Rough figures, taken from calculations and perturbed at random

When a nearest-neighbor pair of nitrogen at an oxygen site and substitutional fluorine on the oxygen sublattice in θ-Al2O3 is calculated with approximate HSE06, the energy of the 0/-2 transition above the valence band top is 6.66 eV.
When Si occupying one Ga site in the first coordination shell of an empty Ga lattice site in zinc-blende GaAs is calculated with approximate HSE06 (remark: v_Ga can rearrange into a lower defect), the charge-conserving binding energy for Si_Ga(+1) + v_Ga(-1) → Si_Ga–v_Ga(0) is 0.49 eV.
We ran approximate HSE06 on a nearest-neighbor pair of a F atom at an interstitial site and a N atom occupying an O site in monoclinic ZrO2 [P21/c] (remark: N_O–F_i(+6) can rearrange into a lower defect; the host may rearrange around N_O–F_i(+6); N_O–F_i(+6) may not be converged; N_O–F_i(+4) can rearrange into a lower defect; the host may rearrange around N_O–F_i(+4); N_O–F_i can rearrange into a lower defect) and found that its ε(+6/+4) − E_V is 0.28 eV.
We ran approximate HSE06 on In on Ga's site next to Sc on Ga's site in wurtzite GaN and found that its binding energy for E_F pinned at mid-gap is -0.06 eV.